Output of a DFT surrogate for possibly hypothetical materials (not first-principles results)

We ran ML-r2SCAN on RaPuF5 (P4/mmm) and found that its effective mass of electrons along the crystallographic c axis is 22 m_e. When BaYAgTe2S (P3) is calculated with ML-r2SCAN+rVV10, the effective mass of electrons along the crystallographic c axis is 0.8 m_e. We ran ML-r2SCAN+rVV10 on Rb6Ga6H2S13 (R32) and found that its effective mass of electrons along the crystallographic c axis is 0.5 m_e. When Bi3GaSe6 (Cmc21) is calculated with ML-r2SCAN+rVV10, the effective mass of electrons along the crystallographic c axis is 0.6 m_e. When BaCaI4 (P2/c) is calculated with ML-r2SCAN+rVV10, the effective mass of electrons along the crystallographic c axis is 0.9 m_e. We ran ML-r2SCAN on Al2WO6 (P321) and found that its effective mass of electrons along the crystallographic c axis is 1.4 m_e. We ran ML-r2SCAN on Pr2PH3 (C2/m) and found that its effective mass of electrons along the crystallographic c axis is 0.4 m_e. When Tb3AgSiS7 (P63) is calculated with ML-r2SCAN, the effective mass of electrons along the crystallographic c axis is 0.7 m_e. We ran ML-r2SCAN+rVV10 on GaIrSe3 (P-3m1) and found that its effective mass of electrons along the crystallographic c axis is 0.5 m_e. When Ba2H3Br (P3m1) is calculated with ML-r2SCAN+rVV10, the effective mass of electrons along the crystallographic c axis is 0.7 m_e. We ran ML-r2SCAN+rVV10 on Ba2Sr2BiAsO (I4mm) and found that its effective mass of electrons along the crystallographic c axis is 1.3 m_e. When C2S2Cl2 (P21) is calculated with ML-r2SCAN+rVV10, the effective mass of electrons along the crystallographic c axis is 3 m_e. We ran ML-r2SCAN+U on NiYCrO4 (Imma) and found that its effective mass of electrons along the crystallographic c axis is 2.2 m_e. When LiNaPdF6 (P-31c) is calculated with ML-r2SCAN, the effective mass of electrons along the crystallographic c axis is 15 m_e. We ran ML-r2SCAN+rVV10 on Ce2US5 (Pnma) and found that its effective mass of electrons along the crystallographic c axis is 2.1 m_e. When TlInF6 (P-31c) is calculated with ML-r2SCAN, the effective mass of electrons along the crystallographic c axis is 0.5 m_e. We ran ML-r2SCAN+rVV10 on Pb2AcPaS6 (R3) and found that its effective mass of electrons along the crystallographic c axis is 21 m_e. When SmTiO2N (P21) is calculated with ML-r2SCAN, the effective mass of electrons along the crystallographic c axis is 1.4 m_e. We ran ML-r2SCAN on Ca3MoO5 (P1) and found that its effective mass of electrons along the crystallographic c axis is 5 m_e. We ran ML-r2SCAN+rVV10 on Be5In2Te8 (I-4m2) and found that its effective mass of electrons along the crystallographic c axis is 0.6 m_e. We ran ML-r2SCAN+rVV10 on CdSbS2Cl (Pnma) and found that its effective mass of electrons along the crystallographic c axis is 1.4 m_e. When Na3SnIrCl8 (Pmn21) is calculated with ML-r2SCAN+rVV10, the effective mass of electrons along the crystallographic c axis is 2.1 m_e. We ran ML-r2SCAN+rVV10 on NaY2TiO5Cl (P4/nmm) and found that its effective mass of electrons along the crystallographic c axis is 8 m_e. When Sm2Mo3O12 (Pm) is calculated with ML-r2SCAN, the effective mass of electrons along the crystallographic c axis is 2.2 m_e. When YCrWO6 (P-31c) is calculated with ML-r2SCAN+U, the effective mass of electrons along the crystallographic c axis is 3 m_e. When Rb5PuPb6I2Br19 (I4/mmm) is calculated with ML-r2SCAN+rVV10, the effective mass of electrons along the crystallographic c axis is 18 m_e. When BiAlSeCl4 (P1) is calculated with ML-r2SCAN+rVV10, the effective mass of electrons along the crystallographic c axis is 2.1 m_e. When Ni3Mo4O12 (R3c) is calculated with ML-r2SCAN+U, the effective mass of electrons along the crystallographic c axis is 7 m_e. When KYTeSe (P63mc) is calculated with ML-r2SCAN+rVV10, the effective mass of electrons along the crystallographic c axis is 0.8 m_e. When Sr2Cu3O5 (Cmmm) is calculated with ML-r2SCAN, the effective mass of electrons along the crystallographic c axis is 17 m_e. We ran ML-r2SCAN on CaAgTi(HO4)3 (R3c) and found that its effective mass of electrons along the crystallographic c axis is 6 m_e. We ran ML-r2SCAN on LiAl5Se8 (C2) and found that its effective mass of electrons along the crystallographic c axis is 0.3 m_e.